formula & theory & remark & modulus of elasticity in tension [GPa] \\
\hline
a-Hf-Ta-Al-O (cation ratio Hf:Ta:Al = 50:37:13) & ML-r2SCAN+rVV10 & a learned potential made the glass & 126 \\
amorphous S23Te77 & ML-r2SCAN+rVV10 & a learned potential made the glass & 18.2 \\